Properties predicted by machine learning for known or invented materials:

Calculations on KSiBMo2Pd2 (P1) with ML-DFT (r2SCAN) yield a −ε_1/ε_2 at 633 nm of 0.01.